A machine-learned model estimated all of the following values to approximate the stated functional; they are not calculations or measurements. Some random noise has been added.

The ML-r2SCAN number for the dopant segregation energy of In occupying one Ge site at the Gd3Si5/Ge(111) interface (remark: an idealized interface) is -0.7 eV.
For a system consisting of a single Sb atom replacing N next to a vacant Ga site in wurtzite GaN, the ML-HSE06 neutral complex binding energy is 6.3 eV.
The defect-pair binding energy that ML-HSE06 assigns to P at a site normally held by Ge in the first coordination shell of the Al interstitial in SiGe, ordered as zinc blende (the real alloy is random) (remark: all defects neutral) is about 0.4 eV.
The ML-r2SCAN interfacial segregation energy for substitutional Sn on the Si site at the plane of contact between HfGe (FeB type) and SiGe(001) (remark: an idealized interface) is about 0.35 eV.
[ML-HSE06] The pair binding energy for a pair of adjacent defects in SiGe (F-43m) comprising an interstitial O atom and an extra Au atom between lattice sites (remark: all defects neutral) is 0.77 eV.
Based on ML-r2SCAN+rVV10, the relaxed work of separation (impurity left on the energetically preferred surface) for Pt(001) on matlockite-type BiOCl(001) with 4.0e14 atoms/cm² of O between them (remark: this method failed a lab check: a work of adhesion's change between two substrates) is estimated at 0.5 J/m².
Within the ML-HSE06 approximation, the binding energy (neutral pair relative to its separate neutral parts, positive if bound) for an extra Cu atom between lattice sites with an extra Fe atom between lattice sites as its nearest neighbour in anatase TiO2 takes the value about -0.16 eV.
The ML-HSE06 number for the neutral binding energy (referenced to the two isolated neutral defects, positive if pairing is favoured) of Li substituting for Sn as a nearest neighbour of an extra Au atom between lattice sites in SnO (P4/nmm) is 0.68 eV.
Property: stepwise interstitial binding energy; system: a single Ta interstitial added to a monovacancy with three C substituted in its first shell in Ge (Fd-3m) (remark: all defects neutral); ML-HSE06 value: 6.01 eV.
In ML-r2SCAN, the separation energy per unit area (after relaxation, impurity kept on the side that minimizes the energy) associated with Rh(111) bonded to Hf-ended orthorhombic perovskite-type SrHfO3(101) with F at 8.3 atoms per nm² in between (remark: not checked against measurements) is 1.4 J/m2.
Entry for the interface between AgMg(110) and IrO2(100) (rutile structure) containing an amount of Cr equivalent to 0.25 ML (remark: not checked against measurements): ML-r2SCAN relaxed separation work (lower of the values for leaving the impurity on the film or on the substrate) = 3.16 J/m².
The neutral complex binding energy obtained with ML-HSE06 for wurtzite ZnO with an interstitial Zn atom sitting right next to F on the O sublattice is about -0.37 eV.
We consider Ce(111) in contact with TiSi2(111) (C54 structure) across an interface containing B at 10.4 atoms per nm² (remark: this method has passed no lab check, and failed one on pairs that react), for which the ML-r2SCAN+rVV10 relaxed film-substrate work of separation is 2.7 J/m².
The ML-HSE06 functional places the complex binding energy (sum of the two neutral formation energies minus that of the neutral pair) for Cd on the Zn sublattice adjacent to a single Zn vacancy in zinc-blende ZnTe at 1.03 eV.
For the interfacial work of separation (both surfaces relaxed, impurity retained by the one that binds it more strongly) for the CuPd(110)/Sr-ended SrVO3(001) (cubic perovskite structure) stack with a sheet density of 1.1e15 H atoms per cm² between the layers (remark: this method has passed no lab check, and failed one on pairs that react), the ML-r2SCAN+rVV10 value is 1.1 J/m2.
Using ML-r2SCAN, we find that the interfacial segregation energy for Ag on Ge(001) with N substituting for Ge at the interface (remark: an idealized interface) is -1.3 eV.
With exchange and correlation described by ML-HSE06, the sequential binding energy (energy with which the preformed neutral cluster holds one further neutral interstitial) for Si (Fd-3m) containing interstitial Hf attached to a vacancy whose nearest neighbours include three In is 1.74 eV.
